Surrogate-model predictions

Calculations on Mg on Si's site next to interstitial vanadium (V, which isn't a vacancy) in α-quartz SiO2 (P3221) with ML-HSE06 hybrid DFT yield a pair binding energy ((Mg_Si–vanadium_i)[0] formed from Mg_Si[2-] + vanadium_i[2+], positive = bound) of 3.85 eV. With surrogate HSE06 hybrid DFT, we obtain for a Fe substitutional on Al next to a C substitutional on O (Fe_Al–C_O) in sapphire (Al2O3) a pair binding energy ((C_O–Fe_Al)[0] formed from C_O[0] + Fe_Al[0], positive = bound) of 1.19 eV. Calculations on substitutional P next to substitutional Cl (P_Ge–Cl_Ge) in Ge with ML-estimated HSE06 hybrid DFT (remark: shallow levels aren't counted) yield a transition level ε(2+/1+) measured from the VBM of 0.3 eV. With ML-predicted HSE06 hybrid DFT, we obtain for Mg on Mo's site next to Nb on Mo's site in 2H-MoS2 (P63/mmc) (remark: shallow levels aren't counted) a transition level ε(0/1-) measured from the VBM of 0.12 eV. Calculations on an interstitial Cu atom next to a Hf substitutional on Ti (Cu_i–Hf_Ti) in tetragonal SrTiO3 (I4/mcm, #140) with estimated HSE06 hybrid DFT (remark: shallow levels aren't counted) yield a transition level ε(2+/1+) measured from the VBM of 1.6 eV. With ML-estimated HSE06 hybrid DFT, we obtain for an interstitial H atom next to a B substitutional on Y (H_i–B_Y) in C-type Y2O3 a pair binding energy ((B_Y–H_i)[2-] formed from B_Y[1-] + H_i[1-], positive = bound) of 0.47 eV. Calculations on a missing N atom next to a Mn substitutional on Al (v_N–Mn_Al) in AlN with estimated HSE06 hybrid DFT (remark: shallow levels aren't counted) yield a transition level ε(0/1-) measured down from the CBM of 1.26 eV. With ML-HSE06 hybrid DFT, we obtain for an interstitial vanadium atom next to an interstitial Be atom in GaN (remark: shallow levels aren't counted) a transition level ε(5+/4+) measured from the VBM of 0.62 eV. Calculations on Mo on Sn's site next to Na on Sn's site in alpha-SnO (P4/nmm) with ML-estimated HSE06 hybrid DFT yield a pair binding energy (Fermi level at the valence band maximum, positive = bound) of 0.56 eV. With ML-predicted HSE06 hybrid DFT, we obtain for K on La's site next to Zr on La's site in hexagonal La2O3 (P-3m1) a pair binding energy ((K_La–Zr_La)[1-] formed from K_La[2-] + Zr_La[1+], positive = bound) of 0.54 eV. With ML-estimated HSE06 hybrid DFT, we obtain for a Cu substitutional on Sc next to an Ag substitutional on Sc (Cu_Sc–Ag_Sc) in cubic Sc2O3 (remark: shallow levels aren't counted) a transition level ε(1+/0) measured from the VBM of 0.52 eV. Calculations on diffusion of interstitial Hf in ordered zinc-blende In0.5Ga0.5As (P-4m2, #115) (charge state 0) with surrogate r2SCAN meta-GGA yield a migration barrier of 1.12 eV. Calculations on Ag on Hf's site next to Y on Zr's site in HfZrO4 (Pc) (an ordered alloy) with surrogate HSE06 hybrid DFT (remark: shallow levels aren't counted) yield a transition level ε(1-/2-) measured from the VBM of 1.18 eV. Calculations on a W substitutional on Hf next to a Ta substitutional on Hf (W_Hf–Ta_Hf) in ferroelectric orthorhombic HfO2 with surrogate HSE06 hybrid DFT (remark: shallow levels aren't counted) yield a transition level ε(4-/5-) measured from the VBM of 5.62 eV. With ML-estimated r2SCAN meta-GGA, we obtain for C-vacancy-assisted migration of C-site Cd in 3C-SiC (F-43m, #216) (charge state +2) a migration barrier of 5.26 eV. With ML-predicted r2SCAN meta-GGA, we obtain for diffusion of interstitial Ge in CdTe (charge state 0) a migration barrier of 0.56 eV. Calculations on diffusion of interstitial Mo in bulk 2H-WS2 (P6_3/mmc, #194) (charge state +1) with estimated r2SCAN meta-GGA yield a migration barrier of 1.2 eV. With ML-HSE06 hybrid DFT, we obtain for a missing O atom next to a Fe substitutional on Zr (v_O–Fe_Zr) in baddeleyite (ZrO2) (remark: shallow levels aren't counted) a transition level ε(2+/1+) measured from the VBM of 0.87 eV. With ML-estimated HSE06 hybrid DFT, we obtain for N on O's site next to Sr on In's site in InGaZnO4 (P2/m) (an ordered alloy) (remark: shallow levels aren't counted) a transition level ε(4+/3+) measured from the VBM of 0.67 eV. Calculations on Cr migration by the interstitial mechanism in GeO2 (P42/mnm) (rutile, charge 0) with surrogate r2SCAN meta-GGA yield a migration barrier of 0.94 eV. With ML-estimated HSE06 hybrid DFT, we obtain for a Se substitutional on Si next to a C substitutional on Si (Se_Si–C_Si) in zinc-blende Si0.5Ge0.5 (ordered mixed crystal) a pair binding energy (Fermi level at the conduction band minimum, positive = bound) of 0.23 eV. Calculations on Na on C's site next to O on C's site in C (Fd-3m) with ML-HSE06 hybrid DFT (remark: shallow levels aren't counted) yield a transition level ε(2-/3-) measured from the VBM of 4.53 eV. With ML-predicted HSE06 hybrid DFT, we obtain for Sb on Ga's site next to interstitial H in zinc-blende GaP (F-43m) a pair binding energy ((Sb_Ga–H_i)[1-] formed from Sb_Ga[0] + H_i[1-], positive = bound) of 0.51 eV. Calculations on diffusion of interstitial K in InP (charge state +1) with estimated HSE06 hybrid DFT yield a migration barrier of 1.19 eV. With ML-r2SCAN meta-GGA, we obtain for diffusion of interstitial Hf in ZnSe (charge state +3) a migration barrier of 1.37 eV. Calculations on Zn-vacancy-assisted migration of Zn-site W in zinc-blende ZnS (F-43m, #216) (charge state -2) with surrogate r2SCAN meta-GGA yield a migration barrier of 1.69 eV. With estimated HSE06 hybrid DFT, we obtain for an interstitial Fe atom next to a C substitutional on Ga (Fe_i–C_Ga) in β-Ga2O3 (C2/m, #12) (remark: shallow levels aren't counted) a transition level ε(3+/2+) measured from the VBM of 1.96 eV. Calculations on a Mg substitutional on Zn next to a Ge substitutional on Zn (Mg_Zn–Ge_Zn) in ZnO with estimated HSE06 hybrid DFT (remark: shallow levels aren't counted) yield a transition level ε(2+/1+) measured from the VBM of 2.33 eV. Calculations on a S substitutional on As next to an Ag substitutional on Ga (S_As–Ag_Ga) in GaAs with ML-predicted HSE06 hybrid DFT yield a pair binding energy ((Ag_Ga–S_As)[1-] formed from Ag_Ga[2-] + S_As[1+], positive = bound) of 1.04 eV. With ML-estimated HSE06 hybrid DFT, we obtain for a Cl substitutional on Se next to an Al substitutional on W (Cl_Se–Al_W) in 2H-WSe2 (P6_3/mmc, #194) a pair binding energy ((Al_W–Cl_Se)[0] formed from Al_W[1-] + Cl_Se[1+], positive = bound) of 1.09 eV. With ML-predicted HSE06 hybrid DFT, we obtain for B on Si's site next to Ni on Si's site in diamond cubic Si (Fd-3m) a pair binding energy ((B_Si–Ni_Si)[0] formed from B_Si[1-] + Ni_Si[1+], positive = bound) of 0.45 eV. With surrogate r2SCAN meta-GGA, we obtain for diffusion of interstitial Co in hexagonal BN (P6_3/mmc, #194) (charge state +1) a migration barrier of 0.2 eV.